Estimated by a model fitted to DFT

At the estimated HSE06 hybrid DFT level, Al on Hf's site next to Be on Hf's site in monoclinic HfO2 (P21/c) shows a pairing energy (positive if bound) for neutral defects of 1.5 eV.